Ru2Ge (Pnma, orthorhombic), migration of the Ru interstitial, path: the easiest / ML-r2SCAN on a learned potential's paths / migration barrier E_m 0.7 eV
GeBi4Te7 (P-3m1, trigonal), migration of the Ge vacancy, ion charge: 2, path: the easiest / ML-r2SCAN+rVV10 on a learned potential's paths / migration barrier E_m 1.7 eV
Rb2RuSb (Cmcm, orthorhombic), migration of the Rb vacancy, ion charge: 1, path: the easiest / ML-HSE06 on a learned potential's paths / migration barrier E_m 0.2 eV
BaCu4Te3 (Cmcm, orthorhombic), migration of the Ba vacancy, ion charge: 1, path: the easiest / ML-HSE06 on a learned potential's paths / migration barrier E_m 1.3 eV
Li3Pd4Sb (Im-3m, cubic), migration of the Sb vacancy, path: the easiest / ML-r2SCAN on a learned potential's paths / migration barrier E_m 1.6 eV
FeTi2 (I4/mcm, tetragonal), migration of the Fe vacancy, path: the easiest / ML-r2SCAN on a learned potential's paths / migration barrier E_m 0.9 eV
Rb4P2O7 (P6_3/mmc, hexagonal), migration of the O vacancy, ion charge: -2, path: the easiest / ML-r2SCAN on a learned potential's paths / migration barrier E_m 0.6 eV
HfSi2 (Cmcm, orthorhombic), migration of the Si interstitial, path: the easiest / ML-r2SCAN on a learned potential's paths / migration barrier E_m 0.7 eV
AgCuS (Pnma, orthorhombic), migration of the Ag interstitial, ion charge: 1, path: the easiest / ML-HSE06 on a learned potential's paths / migration barrier E_m 0.1 eV
Ca3Al2O6 (R3, rhombohedral), migration of the Al vacancy, ion charge: 1, path: the easiest / ML-r2SCAN on a learned potential's paths / migration barrier E_m 1.6 eV
MgSe (P6_3mc, hexagonal), migration of the Mg vacancy, ion charge: 2, path: the easiest / ML-r2SCAN on a learned potential's paths / migration barrier E_m 0.7 eV
In2ZrSe3 (P2_1/m, monoclinic), migration of the Se vacancy, ion charge: -2, path: the easiest / ML-HSE06 on a learned potential's paths / migration barrier E_m 0.9 eV
Zr2Ge3Si (Pmma, orthorhombic), migration of the Ge vacancy, path: the easiest / ML-r2SCAN on a learned potential's paths / migration barrier E_m 0.4 eV
Mg8TeSe7 (F-43m), Mg migration by the interstitial mechanism, charge: 2, path: the easiest / ML-r2SCAN on a learned potential's paths / migration barrier E_m 0.9 eV
LuTaO4 (C2/c, monoclinic), migration of the O vacancy, ion charge: -2, path: the easiest / ML-r2SCAN on a learned potential's paths / migration barrier E_m 0.8 eV
Zn3O2 (P3m1, trigonal), migration of the O interstitial, path: the easiest / ML-r2SCAN on a learned potential's paths / migration barrier E_m 0.9 eV
Ba2Ge (Pnma), Ba migration by the vacancy mechanism, path: the easiest / ML-r2SCAN on a learned potential's paths / migration barrier E_m 0.4 eV
Ca2SnS4 (P4_122, tetragonal), migration of the Ca interstitial, ion charge: 2, path: the easiest / ML-HSE06 on a learned potential's paths / migration barrier E_m 0.5 eV
Ca3CO (Pm-3m, cubic), migration of the O vacancy, ion charge: -2, path: the easiest / ML-r2SCAN on a learned potential's paths / migration barrier E_m 3.1 eV
BaO (Fm-3m, cubic), migration of the Ba vacancy, ion charge: 2, path: the easiest / ML-HSE06 on a learned potential's paths / migration barrier E_m 1.3 eV
BeGeP2 (P-4m2, tetragonal), migration of the Ge vacancy, ion charge: 3, path: the easiest / ML-r2SCAN+rVV10 on a learned potential's paths / migration barrier E_m 1.9 eV
Sc8PSe3S4 (R-3m), Se migration by the vacancy mechanism, path: the easiest / ML-r2SCAN+rVV10 on a learned potential's paths / migration barrier E_m 2.4 eV
Mg3InSn2Ir2 (P-62m, hexagonal), migration of the Mg vacancy, path: the easiest / ML-r2SCAN on a learned potential's paths / migration barrier E_m 1.3 eV
MgZr6In (P4/mmm), Zr migration by the vacancy mechanism, path: the easiest / ML-r2SCAN on a learned potential's paths / migration barrier E_m 0.7 eV
HgZnTe2 (P-4m2, tetragonal), migration of the Zn interstitial, ion charge: 2, path: the easiest / ML-HSE06 on a learned potential's paths / migration barrier E_m 0.6 eV
FeSbO4 (P2/c), Fe migration by the vacancy mechanism, charge: 2, path: the easiest / ML-r2SCAN+U on a learned potential's paths / migration barrier E_m 2.2 eV
Ba3ZrO5 (P4/ncc, tetragonal), migration of the O interstitial, path: the easiest / ML-HSE06 on a learned potential's paths / migration barrier E_m 1.0 eV
FeAl6Si2 (P-62m, hexagonal), migration of the Al vacancy, path: the easiest / ML-r2SCAN on a learned potential's paths / migration barrier E_m 0.5 eV
CdCu6Hg2Pb3S12 (I-42m, tetragonal), migration of the Cu interstitial, ion charge: 1, path: the easiest / ML-r2SCAN on a learned potential's paths / migration barrier E_m 0.2 eV
CaHfO3 (Pnma), Ca migration by the vacancy mechanism, charge: 2, path: the easiest / ML-r2SCAN on a learned potential's paths / migration barrier E_m 3.1 eV
Y2CoGaC (P4/mmm, tetragonal), migration of the Ga vacancy, path: the easiest / ML-r2SCAN on a learned potential's paths / migration barrier E_m 1.6 eV
LaITeO6 (P312, trigonal), migration of the La vacancy, ion charge: 3, path: the easiest / ML-HSE06 on a learned potential's paths / migration barrier E_m 2.3 eV